Task: estimate the ML-DFT-HSE06 result for a (102̄)-oriented surface of Gd₃NbO₇ (Pc) (from the bulk band edges).
Answer: ionization potential (IP) 7.08 eV

Task: estimate the ML-r²SCAN with HSE06 band edges result for Re on CdS(0001) (remark: this method failed a lab check).
Answer: n-type SBH -0.09 eV

Q: What does ML-DFT-r2SCAN give for a (011)-oriented surface of cryolite-type Na₃GaF₆?
A: The ionization potential (IP) is 7.72 eV.

Task: estimate the ML-RPBE result for a (202̄1)-oriented surface of Fe₂Mo₂AsP (P3̄m1).
Answer: DFT-RPBE OH adsorption energy -0.64 eV

Task: estimate the ML-r²SCAN+rVV10 with HSE06 band edges result for Pm-3m KZnF3(110) on P42/nmc ZrO2(001), fit 2.
Answer: valence band discontinuity ΔE_v (positive if higher in KZnF₃) -0.85 eV

Q: What does an ML model of a dielectric-dependent hybrid+SOC give for Ba0.5Pb0.5SnO3/SrHfO3 on Ba0.5Pb0.5SnO3(001) (remark: this method failed a lab check)?
A: The valence band discontinuity ΔE_v (positive if higher in Ba₀.₅Pb₀.₅SnO₃) is 0.38 eV.

Task: estimate the ML-r²SCAN+rVV10 result for Hf(MnO₃)(TeO₃) (P3).
Answer: shear modulus 52 GPa

Task: estimate the ML-DFT-r2SCAN result for hannebachite (Ca₂(SO₃)₂·H₂O).
Answer: valence-band hole effective mass 8.5 m₀